| formula | symmetry | functional | remark | result |
|---|---|---|---|---|
| P63mc CdSe(11-20) on Fm-3m KI(100) | - | ML-r2SCAN+rVV10 | this method failed a lab check | interfacial work of separation 0.23 J/m2 |
| rhombohedral Sc2AsO | R-3m | ML-DFT (r2SCAN) | - | formation energy from the elements -2.21 eV per atom |
| interface between Al3W and a-HfO2, with 7 O/nm² at the interface | - | ML-DFT (r2SCAN) | a learned potential made the glass; this method failed a lab check | effective work function 3.55 eV |
| amorphous Si41B29Al17Ti13 oxide | - | ML-DFT (r2SCAN) | a learned potential made the glass | low-frequency dielectric constant 5.09 |